{"compound": "FeSn2(PO4)3", "space_group": "R-3c", "method": "ML-r2SCAN+U", "hole mass (along c) [m_e]": 3.6}
{"compound": "rhombohedral Rb4Zr2Mo3W3O24", "space_group": "R-3m", "method": "ML-DFT-r2SCAN", "hole mass (along c) [m_e]": 7.3}
{"compound": "orthorhombic SrY2TiN4", "space_group": "Cmcm", "method": "ML-DFT-r2SCAN", "hole mass (along c) [m_e]": 1.26}
{"compound": "LiH2PO2", "space_group": "C2/m", "method": "ML-r2SCAN+rVV10", "hole mass (along c) [m_e]": 3.2}
{"compound": "triclinic SrCa3Ag2Bi2Te8", "space_group": "P-1", "method": "ML-DFT-r2SCAN", "hole mass (along c) [m_e]": 0.94}
{"compound": "orthorhombic CsSbO2H3", "space_group": "Imma", "method": "ML-DFT-r2SCAN", "hole mass (along c) [m_e]": 1.93}
{"compound": "tetragonal AgBi5Te4S4", "space_group": "P-42m", "method": "ML-r2SCAN+rVV10", "hole mass (along c) [m_e]": 2.58}
{"compound": "orthorhombic SrTm7Nb7O29", "space_group": "Fmm2", "method": "ML-DFT-r2SCAN", "hole mass (along c) [m_e]": 4.8}
{"compound": "tetragonal Cs2HfI2F4", "space_group": "I4/mmm", "method": "ML-r2SCAN+rVV10", "hole mass (along c) [m_e]": 1.89}
{"compound": "orthorhombic K2RbScBi2", "space_group": "Ibam", "method": "ML-r2SCAN+rVV10", "hole mass (along c) [m_e]": 0.43}
{"compound": "rhombohedral TlPmS2", "space_group": "R-3m", "method": "ML-r2SCAN+rVV10", "hole mass (along c) [m_e]": 0.197}
{"compound": "Cs4KF5", "space_group": "I4", "method": "ML-r2SCAN+rVV10", "hole mass (along c) [m_e]": 6.0}
{"compound": "trigonal CaPbV2O8", "space_group": "P-3m1", "method": "ML-DFT-r2SCAN", "hole mass (along c) [m_e]": 4.4}
{"compound": "MgAlCrS4", "space_group": "Imma", "method": "ML-DFT-r2SCAN", "hole mass (along c) [m_e]": 2.89}
{"compound": "phenakite-type lithium molybdate", "method": "ML-DFT-r2SCAN", "hole mass (along c) [m_e]": 10.2}
{"compound": "AlV3CrO8", "space_group": "P21", "method": "ML-r2SCAN+U", "hole mass (along c) [m_e]": 9.5}
{"compound": "tetragonal MgCa3Se4", "space_group": "I-42m", "method": "ML-DFT-r2SCAN", "hole mass (along c) [m_e]": 1.13}
{"compound": "tetragonal KNa2VSe4", "space_group": "I-42m", "method": "ML-r2SCAN+rVV10", "hole mass (along c) [m_e]": 1.48}
{"compound": "rhombohedral ThIBrF", "space_group": "R3m", "method": "ML-r2SCAN+rVV10", "hole mass (along c) [m_e]": 8.3}
{"compound": "rhombohedral Cs4AtBr3", "space_group": "R3", "method": "ML-r2SCAN+rVV10", "hole mass (along c) [m_e]": 5.8}
{"compound": "trigonal KV3O8 (potassium trivanadate)", "space_group": "P-3m1", "method": "ML-DFT-r2SCAN", "hole mass (along c) [m_e]": 9.8}
{"compound": "orthorhombic KEr2CuS4", "space_group": "Cmcm", "method": "ML-DFT-r2SCAN", "hole mass (along c) [m_e]": 1.53}
{"compound": "orthorhombic Sr12BeInSn2BiO20", "space_group": "Pna21", "method": "ML-DFT-r2SCAN", "hole mass (along c) [m_e]": 2.68}
{"compound": "rhombohedral Bi3GdO6", "space_group": "R-3", "method": "ML-DFT-r2SCAN", "hole mass (along c) [m_e]": 2.83}